Estimates, from a fitted model

For each compound: ML-estimated lattice constant [Å]; ML-estimated melting point T_m [K]; ML-estimated Debye temperature [K]
AgCo₀.₉₆Zn₀.₀₄O₂.₀₅₈ (P6₃/mmc, No. 194), 2.846, 1596, 369